1. tetragonal Ba₂HfS₄(001) deposited on cubic BaSnO₃(110): ML-r2SCAN+rVV10 (remark: this method failed a lab check) ideal work of separation (W_sep) 0.9 J/m^2
2. orthorhombic Al₂TeSe₂ (space group No. 36): ML-DFT-r2SCAN bulk modulus B 30 GPa
3. RbCeAgS3 (space group Cmcm), (001) surface, from the bulk band edges: ML-DFT-r2SCAN ionization potential 4.9 eV
4. monolayer WSSe (S side down) on Mg(0001): ML-r2SCAN+rVV10 unrelaxed work of separation W_sep 0.5 J/m^2